# A fitted model's guesses for possibly hypothetical materials (not simulated directly)

[ML-r2SCAN+rVV10] a-In–Zn–K–O (26.7 at.% In, 13.3 at.% Zn, 4.4 at.% K and 55.6 at.% O) (remark: a learned potential made the glass): ΔEf = -1.72 eV atom⁻¹
[ML-r²SCAN] monoclinic Ag3ZnO2 in No. 6: plasma energy ħω_p (r2SCAN) = 2.98 eV
[ML-r²SCAN] ZrMnNi6 in P4/mmm: mean linear CTE at room temperature = 10.8 ppm/°C
[ML-PBEsol] monoclinic Pd3AgBi in No. 11: electrical resistivity at 300 K = 14.5 μΩ cm
[ML-r²SCAN] monoclinic Ti4Sb2O11 in No. 15: G = 64 GPa
[ML-r2SCAN+rVV10] hexagonal W in No. 194, single copper impurity atom: heat of solution with respect to the pure elemental solute = 1.48 eV
[ML-r²SCAN] HfO2 covered by Mg3Be (remark: a learned potential made the glass): unrelaxed interfacial separation energy per unit area = 2.03 J m⁻²
[ML-r²SCAN] tetragonal In2SnTe in No. 115, (112) facet: surface energy = 0.38 J m⁻²
[ML-HSE06 + spin-orbit coupling] ZnS1−xSex (x = 0.8125)/AlxGa1−xP (x = 0.375) interface, (001) orientation, at the in-plane lattice constant of GaAs0.4375P0.5625 (remark: this method failed a lab check): valence band offset ΔEv (positive if lower in Al0.375Ga0.625P) = -0.31 eV
[ML-r2SCAN with HSE06's shift] a-BaAsTe (atomic ratio Ba:As:Te = 11:21:68) (remark: a learned potential made the glass; this method failed a lab check): predicted band gap energy by the Tauc method = 0.79 eV
[ML-r²SCAN] rhombohedral VSc6O12 in No. 148: formation energy per atom = -3.46 eV atom⁻¹
[ML-HSE06] cubic ordered Mg0.25Hg0.75S in No. 215, La-on-Hg substitution (remark: further charges may be stable): (+1/0) thermodynamic transition level above the valence band edge = 1.37 eV
[ML-r2SCAN+rVV10] tetragonal Li2CaGeSe4 in No. 121, (100) facet: IP = 6.43 eV
[ML-r²SCAN] triclinic KTi(SeO4)F in No. 2: εs = 14.9
[ML-r2SCAN+rVV10] a-GeSiSe (atomic ratio Ge:Si:Se = 12:26:62) (remark: a learned potential made the glass): ΔEf = -0.32 eV atom⁻¹
[ML-DD-RSH-CAM] monoclinic CsTlGa2S4 in No. 15, S-on-Cs antisite (remark: further charges may be stable): (+1/0) thermodynamic transition level above the valence band edge = 1.01 eV
[ML-r2SCAN+rVV10 with HSE06 band edges] triclinic Ag2FeAlTe2Se2 in No. 2, Se-site vacancy, in the growth that favours it most (remark: further charges may be stable): formation energy for EF in the middle of the band gap = 1.76 eV
[ML-r²SCAN] monoclinic CaLaTh4Zr4C8 in No. 10: G = 62 GPa
[ML-r²SCAN] rhombohedral VRh2S4 in No. 160: formation energy per atom = -0.76 eV atom⁻¹
[ML-r2SCAN+rVV10] cubic Cs2AgBiBr6 in No. 225: effective mass of a hole (m*h) = 0.42 m₀
[ML-HSE06] cubic Cs2RbGaF6 in No. 225: predicted Eg = 8.49 eV
[ML-r2SCAN+rVV10] HfC (100) with a Pd (111) overlayer, fit 2 (remark: this method failed a lab check): interface separation energy = 3.28 J m⁻²
[ML-HSE06] triclinic LuBiS2O2 in No. 1: ε∞ = 6.88
[ML-HSE06 + spin-orbit coupling] CdxMg1−xSe (x = 0.4375)/InxGa1−xAs (x = 0.9375) interface, (001) orientation, at the in-plane lattice constant of InP (remark: this method failed a lab check): conduction band offset ΔEc (positive if lower in Cd0.4375Mg0.5625Se) = -0.72 eV